# Approximate values from a learned model for real and hypothetical materials

With ML-r2SCAN+rVV10 with HSE06 band edges, we obtain for La(001) on polar orthorhombic hafnia-structured ZrO2(110) an Ec − EF at the interface of 1.00 eV.
Calculations on Pd(111) on MgWO4(010) with ML-r2SCAN+rVV10 with HSE06 band edges yield an Ec − EF at the interface of 1.37 eV.
With ML-r2SCAN+rVV10 with HSE06 band edges, we obtain for Y(0001) on LaPO4(010) an Ec − EF at the interface of 2.19 eV.
Calculations on Bi(0001) on MgTiO3(10−14) with ML-r2SCAN+rVV10 with HSE06 band edges yield an Ec − EF at the interface of 1.21 eV.
Calculations on Zr(0001) on Ga2O3(11−20) (corundum structure) with ML-r2SCAN+rVV10 with HSE06 band edges yield an Ec − EF at the interface of 0.21 eV.
With ML-r2SCAN+rVV10 with HSE06 band edges, we obtain for Pd(111) on LaInO3(001) an Ec − EF at the interface of 2.10 eV.
Calculations on Au(001) on CaWO4(112) with ML-r2SCAN+rVV10 with HSE06 band edges yield an Ec − EF at the interface of 1.97 eV.
Calculations on Co(0001) on WO3(010) with ML-r2SCAN+rVV10 with HSE06 band edges yield an Ec − EF at the interface of -0.05 eV.
With ML-r2SCAN+rVV10 with HSE06 band edges, we obtain for Ru(0001) on SrO-ended SrTiO3(001) (cubic perovskite structure) an Ec − EF at the interface of 1.31 eV.
With ML-r2SCAN+rVV10 with HSE06 band edges, we obtain for Ag(001) on SrSnO3(001) an Ec − EF at the interface of 0.44 eV.
With ML-r2SCAN+rVV10 with HSE06 band edges, we obtain for Rh(001) on Cu2O(111) an Ec − EF at the interface of 1.13 eV.
Calculations on W(110) on ZnWO4(010) with ML-r2SCAN+rVV10 with HSE06 band edges yield an Ec − EF at the interface of 0.36 eV.